Values estimated by a neural network for known or invented materials (not first-principles results):

When Mn1 Pt3 in I4/mmm, no. 139 is calculated with ML-GGA-PBEsol, the resistivity at 300 K is 23 μΩ cm. When Cu2 Y5 Zn1 in C2221, no. 20 is calculated with ML-r²SCAN, the resistivity at 300 K is 167 μΩ cm. When Nb9 S7 Te22 Y21 in P4/mmm, no. 123 is calculated with ML-r²SCAN, the resistivity at 300 K is 94 μΩ cm. When C1 La1 Th1 in R3m, no. 160 is calculated with ML-GGA-PBEsol, the resistivity at 300 K is 63 μΩ cm. When Y8In2Mo3S2N8 in C2/m is calculated with ML-r²SCAN, the resistivity at 300 K is 86 μΩ cm. When Eu6Pd2Sb in P-31m is calculated with ML-r²SCAN, the resistivity at 300 K is 62 μΩ cm. When Hf1 Mg6 Si2 in Fm-3m, no. 225 is calculated with ML-r²SCAN, the resistivity at 300 K is 31 μΩ cm. When Y6Mg23C in Fm-3m is calculated with ML-r²SCAN, the resistivity at 300 K is 85 μΩ cm. We ran ML-r²SCAN on Ca1 Mg2 Zr1 in Pnma, no. 62 and found that its resistivity at 300 K is 73 μΩ cm. When Ce1 Dy3 Ta2 in C2/m, no. 12 is calculated with ML-PBEsol+SOC, the resistivity at 300 K is 164 μΩ cm. We ran ML-r²SCAN on Ti2Te3Se in P4mm and found that its resistivity at 300 K is 75 μΩ cm. We ran ML-r²SCAN on Ag2 Au4 Zn5 in Pbam, no. 55 and found that its resistivity at 300 K is 11 μΩ cm. We ran ML-r²SCAN on Ho2 Mn1 P2 Pt8 W1 in P63/mmc, no. 194 and found that its resistivity at 300 K is 63 μΩ cm. We ran ML-PBEsol+SOC on Ca2 Rh11 Ta3 Zn2 in P63/mmc, no. 194 and found that its resistivity at 300 K is 55 μΩ cm. When Sc2Mn5CoSnW2 in P63/mmc is calculated with ML-GGA-PBEsol, the resistivity at 300 K is 147 μΩ cm. When Ba2 Ca7 Sr2 in C2/m, no. 12 is calculated with ML-r²SCAN, the resistivity at 300 K is 51 μΩ cm.